Compound  Symmetry  Case  Method  Remark  Result
GaAs/ZnSe₀.₄₃₇₅S₀.₅₆₂₅ heterojunction, pseudomorphic on GaAs(001)  -  -  ML-HSE06+SOC  this method failed a lab check  barrier height for electrons going from GaAs to ZnS₀.₅₆₂₅Se₀.₄₃₇₅ 0.17 eV
RhPSe  P2₁3  substitutional F on the Se site (FSe)  ML-HSE  further charges may be stable  charge-state transition level (+/0) referenced to the VBM 1.54 eV